ML estimates for known or invented materials.

When MoHf2O7 in Pmn2_1, No. 31 is calculated with ML-HSE06, the estimated bandgap is 3.63 eV.
When the (001) surface of TlLuC4N4 in I41/a is calculated with ML-r2SCAN, the surface energy γ is 0.26 J/m^2.